## HfZrSiC(0001) slab (space group P63/mmc)
ML-r2SCAN results
r²SCAN ΔE_ads(H): -1.6 eV

## BaCu4Ga2(001) slab (space group I4/mcm)
ML-RPBE results
sulfur adsorption energy calculated with the RPBE functional: -2.0 eV

## K3Ce3MgS8(10-11) slab (space group R-3m)
ML-r2SCAN results
r²SCAN ΔE_ads(O): 0.1 eV

## VSe5(130) slab (space group Cmcm)
an ML model of the study of adsorption in HSE06+D4 (starting from r2SCAN's structures) results
nitrogen adsorption energy E_ads at the HSE06-D4 level: 1.9 eV

## MnAu2(110) slab (space group Cm)
an ML model of the study of adsorption in HSE06+D4 (starting from r2SCAN's structures) results
chlorine adsorption energy E_ads at the HSE06-D4 level: -1.2 eV

## NiAl2Ge3(100) slab (space group P21/c)
ML-RPBE results
hydrogen adsorption energy calculated with the RPBE functional: 0.1 eV

## PdAl (space group Pm-3m), (110) surface
ML-r2SCAN results
r²SCAN ΔE_ads(H): -0.2 eV

## Mg4Ta6Mo6Ge2C9(001) slab (space group C2/m)
ML-RPBE results
nitrogen adsorption energy calculated with the RPBE functional: 0.2 eV

## La6CeMg2Ir9Pd4(01-12) slab (space group P3m1)
ML-RPBE results
adsorption energy of OH calculated with the RPBE functional: -1.4 eV

## Lu15Co19Ni14(11-23) slab (space group R3m)
an ML model of the study of adsorption in HSE06 (starting from r2SCAN's structures) results
ΔE_ads(OH) at the HSE06 level: -2.1 eV

## Ni7Cu6Pd2(110) slab (space group Fd-3m)
an ML model of the study of adsorption in HSE06 (starting from r2SCAN's structures) results
adsorption energy E_ads of F at the HSE06 level: -0.5 eV

## LuHfCuRu3(001) slab (space group Amm2)
ML-RPBE results
adsorption energy of CO calculated with the RPBE functional: -1.9 eV

## SrNi10P6 (space group Pnma), (210) surface
ML-r2SCAN results
r²SCAN ΔE_ads(H): -0.7 eV

## Ta4WBiB2(110) slab (space group I4/mcm)
ML-RPBE results
adsorption energy of CO calculated with the RPBE functional: -2.2 eV

## Ca4Cu3B8PdPt12(001) slab (space group Imma)
an ML model of the study of adsorption in HSE06+D4 (starting from r2SCAN's structures) results
carbon adsorption energy E_ads at the HSE06-D4 level: 3.1 eV

## Zr5RuAu3(11-23) slab (space group P63/mcm)
an ML model of the study of adsorption in HSE06 (starting from r2SCAN's structures) results
ΔE_ads(CO) at the HSE06 level: -2.7 eV

## KC4O3N2H4I(010) slab (space group P21/c)
ML-RPBE results
carbon adsorption energy calculated with the RPBE functional: 4.8 eV

## SrOsO3(130) slab (space group Cmcm)
ML-RPBE results
oxygen adsorption energy calculated with the RPBE functional: 0.5 eV

## CoNiGe4(101) slab (space group P4/mmm)
ML-RPBE results
oxygen adsorption energy calculated with the RPBE functional: 0.9 eV

## Cs2CuAuH6(116) slab (space group I4/mmm)
ML-r2SCAN results
r2SCAN Ead(NH3): -0.6 eV

## Nb5Te4(101) slab (space group I4/m)
ML-r2SCAN results
r²SCAN ΔE_ads(F): -1.4 eV

## RhPtBe2(311) slab (space group Fm-3m)
an ML model of the study of adsorption in HSE06 (starting from r2SCAN's structures) results
adsorption energy E_ads of N at the HSE06 level: -0.2 eV

## Cs3PdH5 (space group P4/mbm), (210) surface
an ML model of the study of adsorption in HSE06 (starting from r2SCAN's structures) results
ΔE_ads(CO) at the HSE06 level: -0.3 eV

## Cs3OBr(0001) slab (space group P63/mmc)
ML-RPBE results
chlorine adsorption energy calculated with the RPBE functional: -1.3 eV

## Ba2ScAs6 (space group P1), (001) surface
ML-RPBE results
oxygen adsorption energy calculated with the RPBE functional: -0.2 eV

## Ag3Se4(0001) slab (space group R-3m)
ML-BEEF-vdW, on RPBE's structures results
energy of adsorption Ead of hydrogen at the BEEF-vdW level: 0.1 eV

## NbAl5Co2Se8S3(100) slab (space group Amm2)
ML-RPBE results
adsorption energy of CH3 calculated with the RPBE functional: 0.9 eV

## Ca16Ir(211) slab (space group Im-3m)
an ML model of the study of adsorption in HSE06+D4 (starting from r2SCAN's structures) results
energy of adsorption of OH from the D4-corrected HSE06 hybrid functional: -2.7 eV

## YCu2ScTe4(211) slab (space group I-4)
an ML model of the study of adsorption in HSE06+D4 (starting from r2SCAN+rVV10's structures) results
oxygen adsorption energy E_ads at the HSE06-D4 level: 0.0 eV

## V4Pd5Pt4 (space group I4/m), (001) surface
ML-RPBE results
hydrogen adsorption energy calculated with the RPBE functional: -0.2 eV

## CaLaNiSi(11-20) slab (space group R3m)
an ML model of the study of adsorption in HSE06+D4 (starting from r2SCAN's structures) results
hydrogen adsorption energy E_ads at the HSE06-D4 level: -1.0 eV

## CsLiEu2O4 (space group Cmcm), (021) surface
ML-RPBE results
adsorption energy of CO calculated with the RPBE functional: -0.6 eV